Neural-network predictions for known or invented materials (not calculations).

When Zn3Mg3La2 (space group #160) is calculated with ML-r²SCAN, the Drude plasma energy ħΩ_p is 3.32 eV.
We ran ML-r²SCAN on a neutral O vacancy defect in TiZrBa2O6 (space group #99) (in the oxygen-rich limit) and found that its defect formation energy is 5.93 eV.
When FeBa3SbO7 (space group #2) is calculated with ML-r2SCAN+U and PBEsol+U, the ion-clamped dielectric constant is 4.60.
When the (101) surface of FrAl3Ga2CoTe7 (space group I-4) is calculated with ML-r²SCAN, the surface formation energy is 0.30 J m⁻².